compound, symmetry, system, functional, remark, result
Cd2VO6, P42/mnm, (310) surface, ML-r²SCAN, -, vacuum work function 6.25 eV
HfSeS, #164, selenium vacancy, ML-HSE06, further charges may be stable, ε(0/-) − Ev 1.53 eV